Machine-learning estimates, not calculations

With ML-HSE06, we obtain for a vacancy on the Ge sublattice as a nearest neighbour of Te occupying one Ge site in α-Ge a fixed-charge binding energy (q = -1) of 2.42 eV. Calculations on Sn substituting for Al beside substitutional Ni on the Al sublattice in α-Al2O3 with ML-HSE06 yield a binding energy in the neutral charge state of 4.44 eV. Calculations on Ta on Sn's site next to interstitial C in rutile SnO2 with ML-HSE06 yield a binding energy at E_F = the valence band's top of -1.16 eV. With ML-HSE06 hybrid DFT, we obtain for a complex of an As-for-C substitution and a vanadium-for-Si substitution in 4H-silicon carbide a binding energy (neutral defects, positive if bound) of 2.37 eV.